Surrogate-model predictions

monoclinic HfO2, V_Hf defect and a vacant Hf site on neighbouring sites
functional: ML-HSE06
remark: shallow levels aren't counted
thermodynamic charge transition level (-3/-4) from the valence band: 2.26 eV

Hf0.5Zr0.5O2 in hafnia's polar orthorhombic form, with Hf and Zr in alternate (001) planes, substitutional Re on the Zr site and the Sb-on-Hf substitution on neighbouring sites
functional: surrogate HSE06
remark: shallow levels aren't counted
ε(-4/-5) above the valence band maximum: 5.52 eV

hafnon, HfSiO4, Be on the Hf sublattice immediately neighbouring a single La atom replacing Hf
functional: ML-predicted HSE06
remark: shallow levels aren't counted
ε(+1/0) referenced to the valence band edge: 0.44 eV

wurtzite AlN (P63mc), C on Al's site next to Ga on Al's site
functional: estimated HSE06
remark: shallow levels aren't counted
+2/+1 thermodynamic level (from VBM): 0.29 eV

silicon, nearest-neighbor pair of interstitial Cr and Sb replacing a Si atom
functional: surrogate HSE06
remark: shallow levels aren't counted
ε(+2/+1) − E_V: 0.7 eV

cubic BN, magnesium at a boron site next to manganese replacing a boron atom
functional: ML-HSE06
remark: shallow levels aren't counted
0/-1 level relative to the VBM: 2.59 eV